Estimated by a model fitted to DFT

{"formula": "tetragonal CuGaSe2(101)/trigonal Ho2O2Se(0001)", "xc": "ML-estimated r²SCAN+rVV10", "interface separation energy [J/m²]": 0.4}
{"formula": "Pd(111)/C54-structured TiSi2(111)", "xc": "ML-estimated r²SCAN+rVV10", "remark": "this method has passed no lab check, and failed one on pairs that react", "work of interfacial separation per unit area [J/m²]": 3.97}
{"formula": "Al(111)/W2B(101)", "xc": "ML-estimated r²SCAN+rVV10", "remark": "this method has passed no lab check, and failed one on pairs that react", "work of interfacial separation per unit area [J/m²]": 3.95}
{"formula": "cubic TmIn3(110)/tetragonal SnO2(100)", "xc": "ML-estimated r²SCAN+rVV10", "remark": "this method failed a lab check: work of separation", "interface separation energy [J/m²]": 2.27}
{"formula": "hexagonal Hf5Ge3(10-11)/hexagonal Zr2InN(10-10)", "xc": "ML-estimated r²SCAN+rVV10", "interface separation energy [J/m²]": 2.08}
{"formula": "Cmce LaOS(110) on P63/mmc InSe(0001)", "xc": "ML-estimated r²SCAN+rVV10", "interface separation energy [J/m²]": 0.38}
{"formula": "cubic Nb3Pt(111)/cubic C(111)", "xc": "ML-estimated r²SCAN+rVV10", "remark": "this method failed a lab check: work of separation", "interface separation energy [J/m²]": 5.39}
{"formula": "R-3m Y2C(0001) on R-3m NaN3(11-20)", "xc": "ML-estimated r²SCAN+rVV10", "remark": "this method failed a lab check: work of separation", "interface separation energy [J/m²]": 0.72}
{"formula": "TaN(11-20) [P-6m2]/monoclinic ScAl3N4(010) [wurtzite (11-20)]", "xc": "ML-estimated r²SCAN+rVV10", "remark": "this method failed a lab check: work of separation", "interface separation energy [J/m²]": 2.6}
{"formula": "cubic MgAu(111)/cubic Nb(111)", "xc": "ML-estimated r²SCAN+rVV10", "interface separation energy [J/m²]": 3.72}
{"formula": "orthorhombic LaGaO3(001)/cubic ZnAl2O4(110)", "xc": "ML-estimated r²SCAN+rVV10", "interface separation energy [J/m²]": 3.03}
{"formula": "rhombohedral AgInO2(01-12)/rhombohedral GaF3(01-12)", "xc": "ML-estimated r²SCAN+rVV10", "interface separation energy [J/m²]": 0.77}
{"formula": "NiAl(110)/Si2N2O(110)", "xc": "ML-estimated r²SCAN+rVV10", "remark": "this method failed its lab check", "work of interfacial separation per unit area [J/m²]": 1.65}
{"formula": "cubic Ir2P(100)/hexagonal TiB2(10-12)", "xc": "ML-estimated r²SCAN+rVV10", "interface separation energy [J/m²]": 5.73}
{"formula": "TiSi2(001) [Cmcm]/orthorhombic NiGe(001)", "xc": "ML-estimated r²SCAN+rVV10", "interface separation energy [J/m²]": 2.23}
{"formula": "cubic Cr(110)/tetragonal CuPN2(110)", "xc": "ML-estimated r²SCAN+rVV10", "remark": "this method failed a lab check: work of separation", "interface separation energy [J/m²]": 3.62}